Surrogate-model predictions

* theta-Al2O3, single Na interstitial with a single Na atom replacing Al as its nearest neighbour: surrogate HSE06 pair binding energy for a Fermi level at the valence band's top 0.11 eV
* β-Ga2O3, nearest-neighbour pair of the Mo_Ga substitutional defect and substitutional Zn on the Ga site: ML-HSE06 binding energy (positive if they attract) (Mo_Ga(+3) + Zn_Ga(-1) → Mo_Ga–Zn_Ga(+2)) 1.31 eV
* cubic BN, Ca on B's site next to La on B's site: surrogate HSE06 binding energy evaluated at the conduction band's bottom 0.38 eV
* diamond-cubic Ge (Fd-3m), nearest-neighbor pair of tin in place of one germanium atom and silicon on the germanium site: surrogate HSE06 neutral binding energy 0.01 eV
* quartz-type GeO2, nearest-neighbour configuration of substitutional Hf on the Ge site and K at an interstitial site: ML-HSE06 energy gain upon Hf_Ge(0) + K_i(-1) → Hf_Ge–K_i(-1) 0.41 eV
* alpha-SnO (P4/nmm), Mn_Sn substitutional defect immediately neighbouring interstitial Mn: estimated HSE06 equilibrium binding energy at the valence band's top 0.87 eV
* α-quartz SiO2, substitutional Zn on the Si sublattice paired with the Si vacancy: estimated HSE06 energy gain upon Zn_Si(-2) + v_Si(-4) → Zn_Si–v_Si(-6) -2.85 eV
* bixbyite Y2O3, S in place of one O atom next to Te on the O site: ML-predicted HSE06 binding energy (positive if they attract) (between neutral defects) 0.56 eV
* B4 ZnO, Cl-on-O substitution immediately neighbouring Mn at a site normally held by Zn: surrogate HSE06 pair binding energy at total charge +1 0.15 eV
* rutile SnO2, Sb atom occupying a Sn site next to a Na atom at an interstitial site: ML-HSE06 binding energy with the Fermi level at the valence band's top -0.36 eV
* hafnon, HfSiO4, P on O's site next to Sc on Hf's site: ML-HSE06 stabilization energy of the pair in P_O(+7) + Sc_Hf(-1) → P_O–Sc_Hf(+6) 2.81 eV
* cubic In2O3, Ca on In's site next to Nb on In's site: surrogate HSE06 binding energy of the complex formed via Ca_In(0) + Nb_In(+2) → Ca_In–Nb_In(+2) 0.43 eV